Estimates for ideal, clean interfaces

At the ML-predicted r²SCAN+rVV10 level, Mo3Te4(10-11) on top of Os(0001) shows a work of separation of 2 J/m².